Estimated by a model fitted to DFT

Pm-3m HoRh(100) on Fm-3m Co2FeAl(111) / ML-estimated r2SCAN+rVV10 / ideal work of separation 4.57 J m⁻²
film of orthorhombic RuB$_2$(100) on trigonal TiTe$_2$(0001) / ML-estimated r2SCAN+rVV10 / ideal work of separation 1.01 J m⁻²
film of monoclinic As$_2$Te$_3$(100) on tetragonal OsAl$_2$(001) / ML-estimated r2SCAN+rVV10 / ideal work of separation 0.81 J m⁻²
film of cubic Ir(111) on trigonal MgBr$_2$(0001) / ML-estimated r2SCAN+rVV10 (remark: this method failed a lab check: work of separation) / ideal work of separation 0.37 J m⁻²
C2/m TaAs2(20-1) on Im-3m Nb(110) / ML-estimated r2SCAN+rVV10 / ideal work of separation 4.32 J m⁻²
P21212 Pd7Se4(110) on I-42d MgSiAs2(110) / ML-estimated r2SCAN+rVV10 (remark: this method failed a lab check: work of separation) / ideal work of separation 1.64 J m⁻²
film of hexagonal Ru(0001) on hexagonal SrAg$_5$(0001) / ML-estimated r2SCAN+rVV10 / ideal work of separation 2.89 J m⁻²
film of hexagonal ThNi$_2$(10-11) on tetragonal HfH$_2$(112) / ML-estimated r2SCAN+rVV10 / ideal work of separation 2.44 J m⁻²
Pm-3m ZrIr3(111) on I4/mcm CuAl2(211) / ML-estimated r2SCAN+rVV10 / ideal work of separation 4.32 J m⁻²
Pm-3m KZnF3(110) on I4/mmm K2HgO2(001) / ML-estimated r2SCAN+rVV10 / ideal work of separation 0.32 J m⁻²
film of orthorhombic OsAs$_2$(010) on 4H SiC(0001)A / ML-estimated r2SCAN+rVV10 / ideal work of separation 3.39 J m⁻²
Fm-3m PaAs(100) on F-43m GaN(110) / ML-estimated r2SCAN+rVV10 (remark: this method failed a lab check: work of separation) / ideal work of separation 1.69 J m⁻²
film of rhombohedral Sb(0001) on trigonal Tm$_2$O$_2$S(0001) / ML-estimated r2SCAN+rVV10 (remark: this method failed a lab check: work of separation) / ideal work of separation 0.38 J m⁻²
film of tetragonal CoF$_2$(110) on tetragonal SnO$_2$(110) / ML-estimated r2SCAN+rVV10 / ideal work of separation 2.14 J m⁻²
film of orthorhombic TaB(001) on cubic ScSb(100) / ML-estimated r2SCAN+rVV10 / ideal work of separation 2.51 J m⁻²
P63/mmc Ru(10-10) on Fm-3m KF(100) / ML-estimated r2SCAN+rVV10 (remark: this method failed a lab check: work of separation) / ideal work of separation 0.52 J m⁻²
film of cubic Mo$_3$Ge(100) on cubic RbCaF$_3$(100) / ML-estimated r2SCAN+rVV10 (remark: this method failed a lab check: work of separation) / ideal work of separation 0.94 J m⁻²
film of TaN(11-20) (P-6m2) on cubic SrCl$_2$(110) / ML-estimated r2SCAN+rVV10 (remark: this method failed a lab check: work of separation) / ideal work of separation 1.15 J m⁻²
Cmcm YBO3(100) on F-43m HoNiSb(110) / ML-estimated r2SCAN+rVV10 / ideal work of separation 1.68 J m⁻²
film of orthorhombic TaNi$_3$(001) on cubic ScS(100) / ML-estimated r2SCAN+rVV10 / ideal work of separation 2.2 J m⁻²
film of cubic SiGe(110) on cubic SrTe(100) / ML-estimated r2SCAN+rVV10 / ideal work of separation 0.52 J m⁻²
P6/mmm LaGa2(10-12) on Fm-3m Rh(100) / ML-estimated r2SCAN+rVV10 / ideal work of separation 3.67 J m⁻²
film of cubic PrMg$_2$(111) on tetragonal RuO$_2$(101) / ML-estimated r2SCAN+rVV10 / ideal work of separation 4.84 J m⁻²
film of hexagonal WC(10-10) on tetragonal CdGeAs$_2$(100) / ML-estimated r2SCAN+rVV10 (remark: this method failed a lab check: work of separation) / ideal work of separation 1.76 J m⁻²